ML estimates for possibly hypothetical materials (not first-principles results).

[ML-HSE06] CaEu2PbBr4Cl4 in R-3m: predicted energy gap = 2.8 eV
[ML-HSE06] BaGaMnNbO6 in I-4: predicted energy gap = 3.6 eV
[ML-DD-r²SCANH with spin-orbit coupling] La2CoTiS5 in Pm: predicted energy gap = 0.8 eV
[ML-HSE06] tetragonal HfNbSi2P2 in P4mm, no. 99: predicted energy gap = 0.0 eV
[ML-HSE06] trigonal CsSbMoO6 in P312, no. 149: predicted energy gap = 3.2 eV
[ML-HSE06] orthorhombic Cs3(BF4)F2 in Cmc21, no. 36: predicted energy gap = 7.5 eV
[ML-HSE06] GdY3P4O4F24 in P-1: predicted energy gap = 8.2 eV
[ML-HSE06] Ti6Sn2O in Fm-3m: predicted energy gap = 0.0 eV
[ML-HSE06] monoclinic GaCoO3 in P21/c, no. 14: predicted energy gap = 3.8 eV
[ML-GW (G0W0 from r²SCAN)] monoclinic Al6In2Se9O3 in Cm, no. 8: predicted energy gap = 3.1 eV
[ML-HSE06+D3] BaAl2GeS6 in P1: predicted energy gap = 3.9 eV
[ML-HSE06] triclinic Tl2GeS3 in P-1, no. 2: predicted energy gap = 2.3 eV
[ML-HSE06] tetragonal Na3NbO4 in I-42m, no. 121: predicted energy gap = 5.6 eV
[ML-HSE06] cubic Fr4Cs2KRb2Zn3F18 in Fm-3m, no. 225: predicted energy gap = 0.0 eV
[ML-HSE06] monoclinic Cs10Mg9Ni2Ge3P16 in C2/m, no. 12: predicted energy gap = 1.1 eV
[ML-PBE0] rhombohedral K8TiH3Cl4F5 in R-3m, no. 166: predicted energy gap = 4.9 eV